Values estimated by a neural network for possibly hypothetical materials.

| compound | method | remark | n-SBH [eV] |
|---|---|---|---|
| WSSe monolayer (S side down)/titanium disulfide | ML-r²SCAN+rVV10 with HSE06 band edges | this method failed a lab check | 1.7 |
| tin monosulfide monolayer/niobium diselenide | ML-r²SCAN+rVV10 with HSE06 band edges | this method failed a lab check | 1.9 |
| monolayer MoTe2 on Ga(010) | ML-r²SCAN+rVV10 with HSE06 band edges | this method failed a lab check | 0.6 |
| tungsten diselenide monolayer/titanium (0001) | ML-r²SCAN+rVV10 with HSE06 band edges | this method failed a lab check | 0.8 |
| gallium(II) sulfide monolayer/AuIn2 (111) | ML-r²SCAN+rVV10 with HSE06 band edges | this method failed a lab check | 0.6 |
| germanium monosulfide monolayer/tin (101) | ML-r²SCAN+rVV10 with HSE06 band edges | this method failed a lab check | 1.0 |
| bismuth oxybromide monolayer/zirconium (0001) | ML-r²SCAN+rVV10 with HSE06 band edges | this method failed a lab check | -0.6 |
| h-BN monolayer/cobalt disilicide (111) | ML-r²SCAN+rVV10 with HSE06 band edges | this method failed a lab check | 3.8 |
| monolayer Bi2Te3 on As(01-12) | ML-r²SCAN+rVV10 with HSE06 band edges | this method failed a lab check | -0.5 |
| monolayer GaTe on Rh(110) | ML-r²SCAN+rVV10 with HSE06 band edges | this method failed a lab check | 0.9 |
| platinum disulfide monolayer/CuZn (110) | ML-r²SCAN+rVV10 with HSE06 band edges | this method failed a lab check | 1.0 |
| hafnium diselenide monolayer/aluminum (110) | ML-r²SCAN+rVV10 with HSE06 band edges | this method failed a lab check | 0.2 |
| hafnium diselenide monolayer/gold (110) | ML-r²SCAN+rVV10 with HSE06 band edges | this method failed a lab check | 0.2 |
| molybdenum diselenide monolayer/tantalum diselenide | ML-r²SCAN+rVV10 with HSE06 band edges | this method failed a lab check | 1.6 |
| tin selenide monolayer/zirconium silicon sulfide | ML-r²SCAN+rVV10 with HSE06 band edges | this method failed a lab check | 1.3 |
| tin monosulfide monolayer/tungsten disilicide (110) | ML-r²SCAN+rVV10 with HSE06 band edges | this method failed a lab check | 0.8 |
| zirconium disulfide monolayer/Ti3C2Cl2 | ML-r²SCAN+rVV10 with HSE06 band edges | this method failed a lab check | 0.3 |
| bismuth oxyiodide monolayer/rhodium (111) | ML-r²SCAN+rVV10 with HSE06 band edges | this method failed a lab check | -0.4 |
| hafnium disulfide monolayer/molybdenum (100) | ML-r²SCAN+rVV10 with HSE06 band edges | this method failed a lab check | 0.4 |
| WSSe monolayer (Se side down)/gold (110) | ML-r²SCAN+rVV10 with HSE06 band edges | this method failed a lab check | 0.9 |
| tin monoxide monolayer/molybdenum disilicide (110) | ML-r²SCAN+rVV10 with HSE06 band edges | this method failed a lab check | 1.6 |
| monolayer phosphorene on Ir(110) | ML-r²SCAN+rVV10 with HSE06 band edges | this method failed a lab check | 0.5 |
| hafnium disulfide monolayer/Td-WTe2 | ML-r²SCAN+rVV10 with HSE06 band edges | this method failed a lab check | 0.2 |
| tungsten diselenide monolayer/niobium nitride (100) | ML-r²SCAN+rVV10 with HSE06 band edges | this method failed a lab check | 0.3 |
| platinum ditelluride monolayer/tungsten disilicide (110) | ML-r²SCAN+rVV10 with HSE06 band edges | this method failed a lab check | 0.8 |
| monolayer MoTe2 on HfTe2 | ML-r²SCAN+rVV10 with HSE06 band edges | this method failed a lab check | 1.1 |
| tungsten disulfide monolayer/molybdenum (100) | ML-r²SCAN+rVV10 with HSE06 band edges | this method failed a lab check | 0.7 |
| bismuth oxyiodide monolayer/vanadium ditelluride | ML-r²SCAN+rVV10 with HSE06 band edges | this method failed a lab check | 0.0 |
| monolayer SnO on Sn(100) | ML-r²SCAN+rVV10 with HSE06 band edges | this method failed a lab check | 1.8 |
| gallium(II) sulfide monolayer/scandium (10-10) | ML-r²SCAN+rVV10 with HSE06 band edges | this method failed a lab check | 1.7 |
| monolayer PtS2 on Mo(111) | ML-r²SCAN+rVV10 with HSE06 band edges | this method failed a lab check | 1.7 |
| monolayer BiOCl on MoSi2(110) | ML-r²SCAN+rVV10 with HSE06 band edges | this method failed a lab check | -0.5 |